Surrogate-model predictions

Formula	Functional	Remark	Result
P-3m1 PtTe2(0001) on P-31m InSiTe3(0001)	estimated r2SCAN+rVV10	this method failed a lab check: work of separation	interface separation energy 0.41 J/m^2
R-3m PtCoO2(0001) on I-42m Cu2CdGeTe4(110)	estimated r2SCAN+rVV10	this method failed a lab check: work of separation	interface separation energy 3.23 J/m^2
Fd-3m ZrMo2(110) on Pnma CaTiO3(100)	estimated r2SCAN+rVV10	this method failed a lab check: work of separation	interface separation energy 2.86 J/m^2
Cmcm TiSi2(001) on R3m InSe(0001)	estimated r2SCAN+rVV10	this method failed a lab check: work of separation	interface separation energy 0.42 J/m^2
Cmcm TiSi2(010) on P41212 SiO2(001)	estimated r2SCAN+rVV10	this method failed a lab check: work of separation	interface separation energy 2.57 J/m^2
Fm-3m Pt(111) on I4/mcm Co2B(211)	estimated r2SCAN+rVV10	-	interface separation energy 4.72 J/m^2
Pbcn Mo2C(010) on I41md TaAs(001)	estimated r2SCAN+rVV10	-	interface separation energy 4.59 J/m^2
P-3m1 MgBe2N2(10-11) on R-3m Sr2NBr(0001)	estimated r2SCAN+rVV10	-	interface separation energy 0.27 J/m^2
Mg(0001) bonded to MgB2(10−11)	estimated r2SCAN+rVV10	this method has passed no lab check, and failed one on pairs that react	work of interfacial separation per unit area 1.84 J/m^2
F-43m GaAs(110) on P3121 BaZnO2(01-12)	estimated r2SCAN+rVV10	-	interface separation energy 1.26 J/m^2
P63/mmc PdTe(10-10) on R-3m CdCN2(01-12)	estimated r2SCAN+rVV10	this method failed a lab check: work of separation	interface separation energy 0.34 J/m^2
Cmce Ga(100) on Pnma TiSi(001)	estimated r2SCAN+rVV10	-	interface separation energy 1.95 J/m^2
Cmce Ga(100) on P21 Te2O5(100)	estimated r2SCAN+rVV10	this method failed a lab check: work of separation	interface separation energy 2.36 J/m^2
P6/mmm YCu5(10-10) on Im-3m Mo(100)	estimated r2SCAN+rVV10	-	interface separation energy 3.86 J/m^2
Fm-3m InTe(111) on R-3m RbTmO2(0001)	estimated r2SCAN+rVV10	this method failed a lab check: work of separation	interface separation energy 0.49 J/m^2
P-3m1 PdTe2(0001) on I4/mmm Sr4As2O(001)	estimated r2SCAN+rVV10	this method failed a lab check: work of separation	interface separation energy 0.79 J/m^2